platinum lanthanum oxide (PtLaO₂) (R3̄m) | ML-r2SCAN | imaginary dielectric function ε2 (interband only) at 5 eV 3.46
Ga₈Bi₇SbRh₄₈ (P3̄m1) | ML-r2SCAN | imaginary dielectric function ε2 (interband only) at 1 eV 54.0
PtSiP (P2₁) | ML-r2SCAN shifted to the HSE06 gap | refractive index at a wavelength of 589 nm 4.67
BaMg2Pt2O7 (I4/mmm) | ML-r2SCAN | hole effective mass in the ab plane 1.29 m_e
Er₅Te₂S₃Br₃Cl₂ (Pmmn) | ML-r2SCAN+rVV10 (remark: 4f levels left out) | linear pressure coefficient of Eg -57 meV/GPa
KGe₂V₃O₉ (P6₃/mmc) | ML-r2SCAN+U | linear pressure coefficient of Eg -2 meV/GPa
Nb-Co-Rh compound NbCoRh (Cmcm) | ML-r2SCAN | D(EF) 0.647 per eV per atom
zirconium rhodium iridium germanide (ZrRhIrGe) (I4̄m2) | ML-r2SCAN | optical absorption per unit volume of a small spherical particle in water between 700 and 1350 nm 3.49 μm²/μm³
Te₆H₁₄Nb₂O₁₀ (P1̄) | ML-r2SCAN+rVV10 shifted to the HSE06 gap | maximum theoretical PV efficiency for a 0.5-micrometer-thick absorber (direct absorption only) 3.7 %
C16H16Se4 (P21/c), (100) surface, from the bulk band edges | ML-r2SCAN | E_vac − E_CBM 2.19 eV
lanthanum palladium arsenide (La₂Pd₅As₂) (Cm) | ML-r2SCAN | imaginary dielectric function ε2 (interband only) at 5 eV 7.83
thallium nickel chloride (Tl₂NiCl₆) (Fm3̄m) | ML-r2SCAN+U | highest polar LO phonon frequency 302 cm-1
Tb-Ni-Au compound TbNiAu₄ (P4₂/mcm) | ML-r2SCAN | reflectance at 550 nm 56.6 %
OsSeS (P4̄) | ML-r2SCAN+rVV10 | ΘD from the first moment of the phonon DOS 483 K
calcium lanthanum technetium nitride (CaLaTcN₄) (P2₁/m) | ML-HSE06 | estimated SOC-corrected band gap 2.74 eV
yttrium bismuth vanadium oxide (Y₁₆Bi₁₅VO₄₈) (P1) | ML-r2SCAN | phonon contribution to the Helmholtz free energy (T = 200 K) 36.9 meV per atom